A fitted model's guesses for known or invented materials (not simulated directly)

Task: estimate the ML-HSE06 result for RbKSnS3 (space group P-1).
Answer: predicted Eg 3.3 eV

Task: estimate the ML-HSE06 result for a (110)-oriented surface of CaB4O7 (space group Cmcm) (from the bulk band edges).
Answer: VBM depth below vacuum 7.7 eV

Q: What does ML-r²SCAN give for Y4CdP4Se (space group R3m) (at 300 K)?
A: The lattice thermal conductivity without isotope scattering is 6 W/mK.

Q: What does ML-r²SCAN+U give for CeCu3Te4 (space group P3m1)?
A: The bulk elastic modulus is 50 GPa.

Q: What does ML-r²SCAN+rVV10 give for a (001)-oriented surface of LaSbO3 (space group Pnma)?
A: The VBM depth below vacuum is 5.2 eV.

Q: What does ML-HSE06 give for NaGeBiO3 (space group P63)?
A: The electronic part of the relative permittivity (εel) is 4.3.

Q: What does ML-r²SCAN give for RbPdSe2O8 (space group P-1)?
A: The me* is 6 m_e.

Task: estimate the ML-r²SCAN result for PdRhLaAs2 (space group P4/nmm).
Answer: formation enthalpy -1.1 eV/atom

Task: estimate the ML-r²SCAN result for ScGe on CdZnTe2(001).
Answer: interface energy E_int -0.1 J/m2

Q: What does ML-r²SCAN+rVV10 give for N11H16O2S5 (space group Aem2)?
A: The predicted Eg is 0.8 eV.

Q: What does ML-r²SCAN give for Ga2Cs2As2O (space group C2/m)?
A: The effective mass of holes is 1.0 m_e.

Task: estimate the ML-r²SCAN result for Ta15Sc6Na6N28 (space group P-3).
Answer: bulk elastic modulus 200 GPa